Estimated by a model fitted to DFT

An interstitial F atom next to a C substitutional on Hf (Fᵢ–C_Hf) in m-HfO₂ was studied in estimated hybrid DFT (HSE06), where its binding energy (positive if they attract) (C_Hf(0) + F_i(0) → C_Hf–F_i(0)) equals 1.22 eV.
Within ML-hybrid DFT (HSE06), Se on O's site next to interstitial O in beta-Ga2O3 (space group C2/m) is found to have a binding energy (positive if they attract) (Se_O(0) + O_i(-2) → Se_O–O_i(-2)) of 0.43 eV.
An interstitial C atom next to a Ga substitutional on Al (Cᵢ–Ga_Al) in AlN was studied in ML-hybrid DFT (HSE06), where its binding energy (positive if they attract) (between neutral defects) equals 0.1 eV.
Within estimated hybrid DFT (HSE06), La on Ga's site next to Sn on Ga's site in wurtzite GaN (space group P63mc) is found to have a binding energy (positive if they attract) (La_Ga(0) + Sn_Ga(+1) → La_Ga–Sn_Ga(+1)) of 0 eV.
Within ML-hybrid DFT (HSE06), an interstitial K atom next to a Si substitutional on As (Kᵢ–Si_As) in GaAs is found to have a binding energy (positive if they attract) (Si_As(-1) + K_i(+1) → Si_As–K_i(0)) of 0.39 eV.
Within surrogate hybrid DFT (HSE06), an interstitial Ni atom next to a substitutional Si atom (Niᵢ–Si_Ge) in Ge is found to have a binding energy (positive if they attract) (Fermi level at the valence band's top) of 0.1 eV.
An interstitial Na atom next to a Zr substitutional on Si (Naᵢ–Zr_Si) in 4H-SiC was studied in estimated hybrid DFT (HSE06), where its binding energy (positive if they attract) (between neutral defects) equals 1 eV.
Mn on Ga's site next to Ti on Zn's site in InGaZnO4 (space group P2/m) (an ordered alloy) was studied in estimated hybrid DFT (HSE06), where its binding energy (positive if they attract) (Mn_Ga(0) + Ti_Zn(+2) → Mn_Ga–Ti_Zn(+2)) equals 0.13 eV.
An interstitial Na atom next to a Zn substitutional on Ge (Naᵢ–Zn_Ge) in argutite (GeO₂) was studied in ML-hybrid DFT (HSE06), where its binding energy (positive if they attract) (between neutral defects) equals 3.74 eV.
Within surrogate hybrid DFT (HSE06), a Hf substitutional on Cd next to a Ge substitutional on Cd (Hf_Cd–Ge_Cd) in CdTe is found to have a binding energy (positive if they attract) (Ge_Cd(0) + Hf_Cd(0) → Ge_Cd–Hf_Cd(0)) of 0.29 eV.
Within ML-estimated hybrid DFT (HSE06), interstitial Fe next to interstitial K in diamond cubic Si (space group Fd-3m) is found to have a binding energy (positive if they attract) (Fe_i(+1) + K_i(+1) → Fe_i–K_i(+2)) of -0.2 eV.
Ga on Sn's site next to Li on Sn's site in α-SnO (space group P4/nmm) was studied in ML-predicted hybrid DFT (HSE06), where its binding energy (positive if they attract) (Ga_Sn(-1) + Li_Sn(-1) → Ga_Sn–Li_Sn(-2)) equals -0.17 eV.
Within ML-estimated hybrid DFT (HSE06), an Y substitutional on Zn next to a Ga substitutional on Zn (Y_Zn–Ga_Zn) in ZnO is found to have a binding energy (positive if they attract) (Ga_Zn(+1) + Y_Zn(+1) → Ga_Zn–Y_Zn(+2)) of -0.43 eV.
P on N's site next to Si on N's site in beta-Si3N4 (space group P63/m) was studied in ML-estimated hybrid DFT (HSE06), where its binding energy (positive if they attract) (between neutral defects) equals 0.81 eV.
A Li substitutional on La next to a Li substitutional on La (Li_La–Li_La) in rhombohedral AlLaO₃ was studied in ML-estimated hybrid DFT (HSE06), where its binding energy (positive if they attract) (Li_La(+1) + Li_La(+1) → Li_La–Li_La(+2)) equals 1.2 eV.
Within ML-hybrid DFT (HSE06), a Si substitutional on B next to an Ag substitutional on B (Si_B–Ag_B) in hexagonal BN is found to have a binding energy (positive if they attract) (Ag_B(-2) + Si_B(-1) → Ag_B–Si_B(-3)) of -0.05 eV.
Within estimated hybrid DFT (HSE06), an interstitial vanadium atom next to a substitutional As atom in cubic diamond (C) is found to have a binding energy (positive if they attract) (Fermi level at the valence band's top) of -1.58 eV.
Ca on Cu's site next to Sn on Cu's site in Cu2O (space group Pn-3m) was studied in ML-hybrid DFT (HSE06), where its binding energy (positive if they attract) (Fermi level at the valence band's top) equals -0.27 eV.
An interstitial Cu atom next to a Sn substitutional on In (Cuᵢ–Sn_In) in InP was studied in ML-hybrid DFT (HSE06), where its binding energy (positive if they attract) (Sn_In(+1) + Cu_i(+1) → Sn_In–Cu_i(+2)) equals -0.32 eV.
Within ML-hybrid DFT (HSE06), an interstitial Cu atom next to a F substitutional on O (Cuᵢ–F_O) in sapphire (Al₂O₃) is found to have a binding energy (positive if they attract) (F_O(+1) + Cu_i(+3) → F_O–Cu_i(+4)) of -1.16 eV.
Within ML-predicted hybrid DFT (HSE06), an As vacancy defect next to an In substitutional on B (Vac_As–In_B) in zinc-blende BAs is found to have a binding energy (positive if they attract) (Fermi level at mid-gap) of 2.29 eV.
An interstitial F atom next to a Be substitutional on W (Fᵢ–Be_W) in 2H-WS₂ (space group P6₃/mmc, no. 194) was studied in ML-predicted hybrid DFT (HSE06), where its binding energy (positive if they attract) (Be_W(-2) + F_i(-1) → Be_W–F_i(-3)) equals -0.7 eV.
An interstitial Li atom next to a W substitutional on In (Liᵢ–W_In) in bixbyite In₂O₃ was studied in surrogate hybrid DFT (HSE06), where its binding energy (positive if they attract) (W_In(+3) + Li_i(+1) + 2 e⁻ → W_In–Li_i(+2)) equals -0.61 eV.
An O vacancy defect next to a Mn substitutional on Zr (Vac_O–Mn_Zr) in ZrHfO₄ (space group Pc, no. 7) (compositionally ordered alloy) was studied in ML-hybrid DFT (HSE06), where its binding energy (positive if they attract) (between neutral defects) equals 4.33 eV.